Surrogate-model predictions

We ran surrogate r2SCAN+rVV10 on a cubic RuAl(110)/tetragonal CuGaTe₂(110) junction (remark: this method failed a lab check: work of separation) and found that its work of separation is 1.9 J/m².
When C2/c Cu6Sn5(110) on P-3m1 Ag2F(01-11) is calculated with surrogate r2SCAN+rVV10, the work of separation is 1.47 J/m².